Estimates from a network trained on simulations for real and hypothetical materials.

compound	symmetry	method	magnetic moment [μB/atom]
ScLaRuCo	P-3m1	ML-r2SCAN	0.00
RbScIn2Cl6	P-1	ML-r2SCAN+rVV10	0.00